A fitted model's guesses for materials that may not exist (not calculations):

Within ML-HSE06, Ba5Sb4 (P63cm) is found to have a shear modulus of elasticity of 15.7 GPa.